# Learned estimates of DFT results for known or invented materials (not first-principles results)

ML-r2SCAN+rVV10 predicts that ZrAg3S4 (P-43m, #215) has a stiffness matrix element C12 of 17 GPa.
ML-r²SCAN predicts that Bi2Pt7CaP2 (I4/mmm, #139) has an imaginary part of the interband dielectric function at 0.75 eV of 48.
ML-r2SCAN+rVV10 gives Er2C2Se (C2/c, #15) a ρ of 8.3 g/cm^3.
ML-r2SCAN+rVV10 with HSE06 band edges gives anti-Ruddlesden-Popper Na4OI2(001) covered by face-centered cubic Al(100) (remark: this method failed a lab check) a p-SBH of 1.5 eV.
ML-r²SCAN gives Rh2PdGa2Nb4 (P1, #1) a volume-normalised absorption cross-section of a small spherical particle in water over 400–700 nm of 11 μm²/μm³.
ML-r2SCAN+U shifted to the HSE06 gap predicts that FeScTaO5 (P4/nmm) has a direct optical absorption onset E_onset at 10 μm⁻¹ of 4.6 eV.
ML-r2SCAN+U+rVV10 gives VTi2I6 (P-1) a hole density-of-states effective mass of 7 m₀.
ML-r²SCAN predicts that OsSc8Te4Se3 (R-3m, #166) has a reflectivity for light of wavelength 450 nm of 33 %.
ML-r2SCAN+rVV10 and r2SCAN predicts that Ba4SiAg8Te4Se7 (I-42m, #121) has a max. shear d coefficient of 15 pC/N.
ML-r2SCAN+rVV10 with HSE06 band edges gives the trigonal Pr2O3(01-11)/wurtzite-derived Zn2PN3(100) interface (remark: 4f levels left out) a conduction-band offset (Pr2O3 minus Zn2PN3) of -0.1 eV.
ML-r²SCAN predicts that CrPTe (P213, #198) has a Poisson's ratio ν of 0.21.
ML-r2SCAN shifted to the HSE06 gap gives Nb2LiNaTe4 (P-3m1, #164) a 589 nm refractive index of 4.2.